Estimated by a model fitted to DFT

cubic AsGa, (C(As)–Na(Ga)) defect complex by estimated hybrid DFT (HSE06) => binding energy (positive if they attract) (Fermi level at the conduction band's bottom) -0.47 eV
low quartz (O2Si), (V(Si)–K(i)) defect complex by ML-predicted hybrid DFT (HSE06) => binding energy (positive if they attract) (between neutral defects) 6.55 eV
baddeleyite-type HfO2, (Lu(Hf)–Mn(Hf)) defect complex by estimated hybrid DFT (HSE06) => binding energy (positive if they attract) (Lu_Hf(0) + Mn_Hf(+2) → Lu_Hf–Mn_Hf(+2)) 0.33 eV
rhombohedral AlLaO3 (R-3c), (Y(La)–H(i)) defect complex by estimated hybrid DFT (HSE06) => binding energy (positive if they attract) (Y_La(0) + H_i(-1) → Y_La–H_i(-1)) 0.1 eV
4H-CSi (P63mc), (Be(i)–Cl(i)) defect complex by ML-predicted hybrid DFT (HSE06) => binding energy (positive if they attract) (between neutral defects) 1.54 eV
wurtzite GaN (P63mc), (C(Ga)–F(i)) defect complex by estimated hybrid DFT (HSE06) => binding energy (positive if they attract) (between neutral defects) 4.01 eV
monoclinic Ga2O3, (Fe(Ga)–Sc(Ga)) defect complex by estimated hybrid DFT (HSE06) => binding energy (positive if they attract) (Fe_Ga(0) + Sc_Ga(0) → Fe_Ga–Sc_Ga(0)) 0.03 eV
diamond cubic Si (Fd-3m), (Pd(Si)–F(i)) defect complex by ML-hybrid DFT (HSE06) => binding energy (positive if they attract) (Pd_Si(-1) + F_i(+1) → Pd_Si–F_i(0)) 1.05 eV